A fitted model's guesses for known or invented materials

Calculations on a-Lu₂O₃–Bi₂O₃ (51 mol% Lu₂O₃, 49 mol% Bi₂O₃) with ML-r2SCAN with HSE06's shift (remark: a learned potential made the glass; this method failed a lab check) yield a predicted Eg (Tauc) of 3.34 eV.
Calculations on Ba₈Pt₈MoSe₇O₄₈ [P312] with ML-r2SCANh yield a predicted band gap of 2.98 eV.